1. InAs/HgxCd1−xTe (x = 0.0625) heterojunction, pseudomorphic on InAs(001): ML-HSE06 with spin–orbit coupling (remark: this method failed a lab check) conduction band lineup (Hg0.0625Cd0.9375Te measured from InAs) 0.97 eV
2. melt-quenched amorphous S84Te16: ML-r2SCAN with HSE06's shift (remark: a learned potential made the glass; this method failed a lab check) estimated Tauc optical gap 1.62 eV
3. Sc8RhCu2 (space group C2/m), (001) slab: ML-DFT (r2SCAN) work function 3.17 eV
4. GaAs(111)B (F-43m) on CaGa4O7(100) (C2/c): ML-r2SCAN+rVV10 with HSE06 band edges valence band lineup (GaAs measured from CaGa4O7) 2.71 eV
5. BaSnO3/SrxPb1−xHfO3 (x = 0.5) heterojunction, pseudomorphic on SrZr0.75Hf0.25O3(001): an ML model of a dielectric-dependent hybrid with spin–orbit coupling (remark: this method failed a lab check) valence band lineup (BaSnO3 measured from Sr0.5Pb0.5HfO3) -1.29 eV
6. Fd-3m Si(100) on P42/nmc HfS2(001), fit 2: ML-r2SCAN+rVV10 (remark: this method failed a lab check) separation work 0.81 J/m²
7. Pd in Mo at 450 K: ML-DFT (r2SCAN) grain boundary segregation free energy -1.20 eV
8. Co2Si(100) (Pnma) deposited on Ca5P3O12F(0001) (P6_3/m): ML-r2SCAN+rVV10 (remark: this method failed a lab check) separation work 1.11 J/m²
9. Al0.9La0.1O1.09N0.27/1L MoSe2 heterojunction: ML-r2SCAN with hybrid band edges (remark: a learned potential made the glass; this method failed a lab check) conduction-edge offset (barrier for electrons) 1.98 eV
10. MgGaSiN3 (space group Cc): ML-DFT (r2SCAN) high-frequency dielectric constant ε_∞ 4.48
11. Mo(110) on Mo-ended MoB2(0001) (rhombohedral MoB2 structure): ML-r2SCAN+rVV10 (remark: this method failed a lab check) ideal work of separation (W_sep) 5.64 J/m²
12. Mg3NiIr2 (space group Cmmm): ML-DFT (r2SCAN) G 68 GPa